Surrogate-model predictions

With ML-predicted HSE06, we obtain for interstitial Fe next to interstitial Na in c-Si (remark: shallow levels aren't counted) a thermodynamic +2/+1 level above the valence band of 0.33 eV. With estimated HSE06, we obtain for Ti on the Ga site next to interstitial Ga in beta-Ga2O3 (remark: shallow levels aren't counted) a ε(+4/+3) − E_V of 2.2 eV. With estimated HSE06, we obtain for a complex of substitutional Li on the Hf sublattice and a Ti atom occupying a Hf site in polar orthorhombic HfO2 (remark: shallow levels aren't counted) a -1/-3 charge-state transition energy above the VBM of 1.7 eV. Calculations on a complex of substitutional As on the O site and the Ti-on-In substitution at nearest-neighbour separation in bixbyite In2O3 (space group Ia-3) with ML-estimated HSE06 (remark: shallow levels aren't counted) yield a transition level above valence band (+6/+4) of 0.95 eV. Calculations on the 1NN complex of N substituting for O with substitutional Ti on the La site in hexagonal La2O3 (space group P-3m1) with ML-predicted HSE06 (remark: shallow levels aren't counted) yield a location of ε(+2/0) above the valence band edge of 2.12 eV. Calculations on the nearest-neighbour configuration of one Si atom in place of a host O atom and Sn at a site normally held by Ti in rutile (TiO2) with ML-estimated HSE06 (remark: shallow levels aren't counted) yield a transition level above valence band (+6/+4) of 1.92 eV. Calculations on Br on Si's site next to Mg on Si's site in 3C-SiC (space group F-43m) with ML-HSE06 (remark: shallow levels aren't counted) yield a transition level above valence band (0/-1) of 1.65 eV. Calculations on a F atom at an interstitial site beside a Hf atom occupying a Ga site in wurtzite GaN (space group P63mc) with surrogate HSE06 (remark: shallow levels aren't counted) yield a +2/+1 level, VBM-referenced of 0.21 eV.